Ce₂Ca₃Cl₂O₅; ML-estimated Hill shear modulus; 41 GPa